Machine-learning estimates, not calculations

1. orthorhombic HfO2 (No. 29), (Li_Hf + Mo_Hf) complex: surrogate hybrid DFT (HSE06) (remark: shallow levels aren't counted) (+2/+1) thermodynamic transition level above the valence band edge 0.86 eV